MnGa10Co2Pd in No. 15
functional: ML-r2SCAN meta-GGA
highest plasma frequency ωp in any direction: 3.34 eV

K2MnInSe5 in P1
functional: ML-r²SCAN+rVV10
K/G: 2.31